Approximate values from a learned model for known or invented materials (not simulated directly):

We ran ML-r2SCAN+rVV10 on monolayer antimonene on Mg(10-10) and found that its unrelaxed separation energy per unit area is 0.6 J m-2.

When a crystalline Ni3Ti/silica stack is calculated with ML-r2SCAN meta-GGA (remark: a learned potential made the glass), the unrelaxed interfacial separation energy per unit area is 2.0 J m-2.

We ran ML-r2SCAN meta-GGA on O5 Pu1 Y1 (Immm, No. 71) and found that its effective mass (holes) is 2.1 mₑ.

We ran ML-r2SCAN meta-GGA on B1 Lu2 Pd2 (I4/mmm, No. 139) and found that its electron-phonon resistivity at 300 K is 20 uOhm cm.

When an O3 Sn1 Ta1(101) slab (P-1, No. 2) is calculated with ML-r2SCAN meta-GGA, the specific surface energy is 0.5 J m-2.

When a-HfLaOxNy (Hf:La = 79:21, O:N = 56:44) is calculated with ML-r2SCAN+rVV10 (remark: a learned potential made the glass), the volumetric mass density is 9.0 g cm⁻³.

When Ti6CoGe2 (P-62m) is calculated with ML-r2SCAN meta-GGA, the shear modulus of elasticity is 75 GPa.

When amorphous In36As31Zn27Ni6 oxide is calculated with ML-r2SCAN+rVV10 (remark: a learned potential made the glass), the E_form is -1.7 eV atom⁻¹.

We ran ML-r2SCAN meta-GGA on a Ba3 Fe2 Zn18(100) slab (Fd-3m, No. 227) and found that its specific surface energy is 0.9 J m-2.

When O22 Os2 Ru6 Zn3 (Amm2, No. 38) is calculated with ML-r2SCAN meta-GGA, the predicted energy gap is 0.0 eV.

We ran ML-HSE06 hybrid DFT on K2 Ni2 O5 Rb4 (I4/mmm, No. 139) and found that its predicted energy gap is 3.6 eV.

We ran ML-r2SCAN meta-GGA on TlLiV2O6 (C2/c) and found that its effective mass (holes) is 5 mₑ.